amorphous tellurium scandium yttrium oxynitride (Te0.86Sc0.08Y0.06O1.175N0.503)
functional: ML-r2SCAN
remark: a learned potential made the glass
zero-frequency dielectric constant: 20.7

amorphous As52Se48
functional: ML-r2SCAN
remark: a learned potential made the glass
zero-frequency dielectric constant: 11.7

amorphous Ge0.51Sb0.49
functional: ML-r2SCAN
remark: a learned potential made the glass
zero-frequency dielectric constant: 28.7

amorphous Si84Al11B5 oxide
functional: ML-r2SCAN
remark: a learned potential made the glass
zero-frequency dielectric constant: 3.98

amorphous Sn63Zn24Zr13 oxide
functional: ML-r2SCAN
remark: a learned potential made the glass
zero-frequency dielectric constant: 15.6

amorphous Ge90Mg10 oxynitride with 22% N
functional: ML-r2SCAN
remark: a learned potential made the glass
zero-frequency dielectric constant: 8.4

amorphous Cr58Nb33Y9 oxide
functional: ML-r2SCAN
remark: a learned potential made the glass
zero-frequency dielectric constant: 15.5

amorphous Te0.68Hg0.18Se0.14
functional: ML-r2SCAN
remark: a learned potential made the glass
zero-frequency dielectric constant: 34.0